| compound | symmetry | functional | r2SCAN-calculated average linear thermal expansivity at T = 300 K [10⁻⁶/K] |
|---|---|---|---|
| CaGe₃Pd₂₄C₁₂ | P4̄, tetragonal | ML-r²SCAN, quasi-harmonic to first order | 9.1 |